Surrogate-model predictions for known or invented materials

ML-DFT-r2SCAN run on amorphous SiO2/HfO2 with a mixed-oxide dipole layer (50% Dy, 50% W) (remark: a learned potential made the glass; this method failed a lab check; the HfO2 is largely crystalline) finished: threshold voltage shift ΔVth = -0.21 V
ML-DFT-r2SCAN run on amorphous SiO2/HfO2 with a mixed-oxide dipole layer (75% Ca, 25% Dy) (remark: a learned potential made the glass; this method failed a lab check; the HfO2 is largely crystalline) finished: threshold voltage shift ΔVth = -0.77 V
ML-DFT-r2SCAN run on amorphous SiO2/HfO2 with an oxide layer of 75% Al and 25% Po (remark: a learned potential made the glass; this method failed a lab check; the HfO2 is largely crystalline) finished: threshold voltage shift ΔVth = -0.40 V
ML-DFT-r2SCAN run on amorphous SiO2/HfO2 with a mixed-oxide dipole layer (75% Nd, 25% Ca) (remark: a learned potential made the glass; this method failed a lab check; the HfO2 is largely crystalline) finished: threshold voltage shift ΔVth = -0.69 V
ML-DFT-r2SCAN run on amorphous SiO2/HfO2 with a mixed-oxide dipole layer (50% Ga, 50% Ti) (remark: a learned potential made the glass; this method failed a lab check; the HfO2 is largely crystalline) finished: threshold voltage shift ΔVth = 0.05 V
ML-DFT-r2SCAN run on amorphous SiO2/HfO2 with a mixed-oxide dipole layer (75% Ca, 25% Ga) (remark: a learned potential made the glass; this method failed a lab check; the HfO2 is largely crystalline) finished: threshold voltage shift ΔVth = -0.66 V
ML-DFT-r2SCAN run on amorphous SiO2/HfO2 with a mixed-oxide dipole layer (75% Po, 25% Gd) (remark: a learned potential made the glass; this method failed a lab check; the HfO2 is largely crystalline) finished: threshold voltage shift ΔVth = -0.80 V
ML-DFT-r2SCAN run on stack with Ho oxide between amorphous SiO2 and amorphous HfO2 (remark: a learned potential made the glass; this method failed a lab check; the HfO2 is largely crystalline) finished: threshold voltage shift ΔVth = -0.34 V
ML-DFT-r2SCAN run on amorphous SiO2/HfO2 with a mixed-oxide dipole layer (50% Hg, 50% Nb) (remark: a learned potential made the glass; this method failed a lab check; the HfO2 is largely crystalline) finished: threshold voltage shift ΔVth = -0.59 V
ML-DFT-r2SCAN run on amorphous SiO2/HfO2 with a mixed-oxide dipole layer (75% Ce, 25% Sm) (remark: a learned potential made the glass; this method failed a lab check; the HfO2 is largely crystalline) finished: threshold voltage shift ΔVth = -0.48 V
ML-DFT-r2SCAN run on amorphous SiO2/HfO2 with a mixed-oxide dipole layer (75% Sn, 25% Rb) (remark: a learned potential made the glass; this method failed a lab check; the HfO2 is largely crystalline) finished: threshold voltage shift ΔVth = -0.59 V
ML-DFT-r2SCAN run on amorphous SiO2/HfO2 with a mixed-oxide dipole layer (75% Be, 25% Bi) (remark: a learned potential made the glass; this method failed a lab check; the HfO2 is largely crystalline) finished: threshold voltage shift ΔVth = -0.18 V